Machine-learning estimates for materials that may not exist (not calculations).

ML-DFT (r2SCAN) predicts that Zn2B3PS2 [Pbca, No. 61] (T/K = 300) has a median lifetime (heat carriers) of 42 ps.
ML-DFT (r2SCAN) predicts that Sn2Al [I4/mmm] has a daylight through a 10 nm film of 11 %.